According to ML-r²SCAN+rVV10, Dy₄S₃ in R-3m has an energy of the lowest-lying plasmon of 15.1 eV. At the ML-r²SCAN level, PtGeSb in Pnma shows an energy of the lowest-lying plasmon of 17.8 eV. According to ML-r²SCAN, Sc₃Si₄Ru₂Au₁₂ in P-42₁c has an energy of the lowest-lying plasmon of 13.4 eV. According to ML-r²SCAN, Sn₂Rh₃Zn in P6/mmm has an energy of the lowest-lying plasmon of 14.4 eV. At the ML-r²SCAN+rVV10 level, Hf₃CsTe₃ in P6₃/m shows an energy of the lowest-lying plasmon of 8.1 eV. According to ML-r²SCAN, Sr2CaLa3P4Pt14 in P3m1 has an energy of the lowest-lying plasmon of 13.2 eV. At the ML-r²SCAN level, Ca2Zr4NiIr in I4/mmm shows an energy of the lowest-lying plasmon of 13.1 eV. At the ML-r²SCAN+rVV10 level, AlLu₄Se₂ in Cmcm shows an energy of the lowest-lying plasmon of 16.0 eV. At the ML-r²SCAN level, AlGaV₆ in R-3 shows an energy of the lowest-lying plasmon of 18.7 eV. According to ML-r²SCAN, Ba6Mn6Zn6PtRh8 in P-6m2 has an energy of the lowest-lying plasmon of 9.2 eV. According to ML-r²SCAN, Al₂PdLi in P4/mmm has an energy of the lowest-lying plasmon of 15.8 eV. According to ML-r²SCAN, GaPt₁₂Ca₃ in P4/mmm has an energy of the lowest-lying plasmon of 14.9 eV. At the ML-r²SCAN level, Co₄CaSi in F-43m shows an energy of the lowest-lying plasmon of 15.2 eV. According to ML-r²SCAN, RuFe₃V₉La₂Sr₂ in P-6 has an energy of the lowest-lying plasmon of 10.5 eV. At the ML-r²SCAN level, TiV₂N₂ in Pnma shows an energy of the lowest-lying plasmon of 13.8 eV. According to ML-r²SCAN, Ni₂RuMg₈ in Immm has an energy of the lowest-lying plasmon of 12.7 eV.